# Learned estimates of DFT results for real and hypothetical materials

Ca2AgAu2 intermetallic [Immm, orthorhombic] by ML-r2SCAN → vF,rms 7.65 ×10⁵ m/s